Machine-learning estimates, not calculations

orthorhombic Ba2ZnAs2(010)/cubic RbCl(110) junction; estimated r²SCAN+rVV10; interface separation energy 0.4 J/m^2
trigonal BaSb2O6(11-20)/cubic CrN(100) junction; estimated r²SCAN+rVV10; interface separation energy 2.2 J/m^2
tetragonal PdHg(110)/bct In(101) junction; estimated r²SCAN+rVV10; interface separation energy 1.8 J/m^2
Li2O(111) (antifluorite type) with a TiN(001) overlayer; estimated r²SCAN+rVV10 (remark: this method failed a lab check: a work of adhesion's change between two substrates); work of interfacial separation per unit area 0.9 J/m^2
VSi2(0001) (C40 type) with a Ru(0001) overlayer; estimated r²SCAN+rVV10 (remark: this method has passed no lab check, and failed one on pairs that react); work of interfacial separation per unit area 5.4 J/m^2
cubic Co2MnSi(110)/tetragonal SmSF(001) junction; estimated r²SCAN+rVV10 (remark: this method failed a lab check: work of separation); interface separation energy 1.4 J/m^2
chalcopyrite MgGeAs2(001)/cubic CaS(100) junction; estimated r²SCAN+rVV10; interface separation energy 0.7 J/m^2
Im-3m Mo(100) on Pnma HfSi(210); estimated r²SCAN+rVV10; interface separation energy 3.9 J/m^2
B2 NdZn(100)/orthorhombic SrHfO3(010) junction; estimated r²SCAN+rVV10 (remark: this method failed a lab check: work of separation); interface separation energy 1.7 J/m^2
D8m W5Si3(110)/tetragonal Pt2Si(112) junction; estimated r²SCAN+rVV10; interface separation energy 3.5 J/m^2
P63/mmc Co(0001) on I41/a BaWO4(101); estimated r²SCAN+rVV10 (remark: this method failed a lab check: work of separation); interface separation energy 0.5 J/m^2
hexagonal WC(10-11)/MAX-phase Ti2GaN(0001) junction; estimated r²SCAN+rVV10; interface separation energy 5 J/m^2